Estimates for ideal, clean interfaces

{"formula": "monoclinic ZrTe3(001)/orthorhombic Ba3P4(110) interface", "xc": "ML-predicted r2SCAN+rVV10", "remark": "this method failed a lab check: work of separation", "work of separation [J/m²]": 0.61}
{"formula": "cubic Nb3Pt(110)/rhombohedral RbSmSe2(10-14) interface", "xc": "ML-predicted r2SCAN+rVV10", "remark": "this method failed a lab check: work of separation", "work of separation [J/m²]": 1.78}
{"formula": "P21/c MoO2(10-1) on Fm-3m Pt(100)", "xc": "ML-predicted r2SCAN+rVV10", "work of separation [J/m²]": 2}
{"formula": "I4/m Ba2CaWO6(110) on F-43m VFeSb(100)", "xc": "ML-predicted r2SCAN+rVV10", "work of separation [J/m²]": 2.02}
{"formula": "rock-salt KF(100)/orthorhombic Ba2PdF6(100) interface", "xc": "ML-predicted r2SCAN+rVV10", "work of separation [J/m²]": 0.35}
{"formula": "P-AuBr(001)/hexagonal AgCoO2(10-10) interface", "xc": "ML-predicted r2SCAN+rVV10", "work of separation [J/m²]": 0.3}
{"formula": "cubic ZnS(110)/perovskite GdGaO3(100) interface", "xc": "ML-predicted r2SCAN+rVV10", "work of separation [J/m²]": 1.35}
{"formula": "tetragonal Sn(100)/tetragonal Cu2CdSiTe4(001) interface", "xc": "ML-predicted r2SCAN+rVV10", "remark": "this method failed a lab check: work of separation", "work of separation [J/m²]": 0.62}